# Estimates from a network trained on simulations (not calculations)

When C4H10Ge3S (P2_1/c) is calculated with ML-r2SCAN+rVV10, the effective mass of electrons is 1.30 mₑ.
When Ir2FeMg (111) (Fm-3m) is calculated with ML-r2SCAN, the work function is 3.99 eV.